Estimates for ideal, clean interfaces

Ag(111) deposited on C(001) (diamond structure) by surrogate r2SCAN+rVV10 (remark: this method failed its lab check) => ideal work of separation 1.9 J/m^2
cubic Cu3Au(110) grown on orthorhombic perovskite NdRhO3(100) by surrogate r2SCAN+rVV10 (remark: this method failed a lab check: work of separation) => ideal work of separation 2.36 J/m^2
V(110) on Si-ended RuSi(111) (caesium chloride structure) by surrogate r2SCAN+rVV10 (remark: this method has passed no lab check, and failed one on pairs that react) => ideal work of separation 4.5 J/m^2
orthorhombic Pd3S(001) grown on B1 LiF(100) by surrogate r2SCAN+rVV10 (remark: this method failed a lab check: work of separation) => ideal work of separation 0.4 J/m^2
body-centered cubic Na(100) grown on orthorhombic LaYO3(100) by surrogate r2SCAN+rVV10 (remark: this method failed a lab check: work of separation) => ideal work of separation 0.5 J/m^2
rhombohedral LaCuO2(01-12) grown on cubic TiNiSn(100) by surrogate r2SCAN+rVV10 => ideal work of separation 1.42 J/m^2
hexagonal NiSb(0001) grown on H-phase Ti2AlN(0001) by surrogate r2SCAN+rVV10 => ideal work of separation 4.26 J/m^2
orthorhombic V3B4(112) grown on hexagonal Ru(10-11) by surrogate r2SCAN+rVV10 => ideal work of separation 5.42 J/m^2